Estimated by a model fitted to DFT

We ran ML-HSE06 on Mo in place of one In atom paired with a S_O substitution in bixbyite In2O3 (Ia-3) and found that its binding energy (positive if they attract) (Mo_In(+3) + S_O(+2) → Mo_In–S_O(+5)) is -1.63 eV.

We ran surrogate HSE06 on the Fe_Al-Ni_i complex in α-Al2O3 and found that its complex binding energy with E_F at the valence band's top is -1.5 eV.

When a Ge atom at an interstitial site next to a Na_i interstitial in zinc-blende SiGe (an ordered alloy) is calculated with ML-predicted HSE06, the energy released by the reaction Ge_i(0) + Na_i(+1) → Ge_i–Na_i(+1) is 0.41 eV.

We ran ML-HSE06 on Hf substituting for Ga next to a V_N vacancy in wurtzite GaN (P63mc) and found that its binding energy associated with Hf_Ga(+1) + v_N(0) → Hf_Ga–v_N(+1) is 0.38 eV.

We ran surrogate HSE06 on C on Si's site next to interstitial Li in 4H-SiC and found that its binding energy at E_F = mid-gap is 0.56 eV.

When the first-neighbour pair formed by the Cu-on-Zn substitution and a single C atom replacing O in wurtzite ZnO (P63mc) is calculated with ML-predicted HSE06 (remark: shallow levels aren't counted), the +4/+3 thermodynamic level (from VBM) is 0.36 eV.

When a single P atom replacing N and a single C interstitial on neighbouring sites in h-BN (P63/mmc) is calculated with ML-predicted HSE06, the stabilization energy of the pair in P_N(0) + C_i(-2) → P_N–C_i(-2) is 1.61 eV.

We ran ML-predicted r2SCAN on vacancy-assisted N on O sites (with V_O) [-1] in GeO2 (rutile) and found that its hopping barrier for long-range diffusion is 3.69 eV.

When the nearest-neighbour pair of Nb occupying one Si site and a single Ga atom replacing Si in diamond cubic Si (Fd-3m) is calculated with surrogate HSE06, the binding energy at E_F = the valence band's top is 0.78 eV.

When the 1NN complex of interstitial H with a single W atom replacing Hf in HfO2 (Pca21) is calculated with ML-HSE06, the binding energy in the neutral charge state is 1.81 eV.

We ran ML-predicted HSE06 on a nearest-neighbor pair of Br in place of one C atom and a Be_C substitution in diamond (C) and found that its energy released by the reaction Be_C(-1) + Br_C(+3) → Be_C–Br_C(+2) is 4.96 eV.

We ran surrogate HSE06 on the P_Ga-Te_As complex in zinc-blende GaAs (F-43m) and found that its binding energy (positive if they attract) (between neutral defects) is 0.62 eV.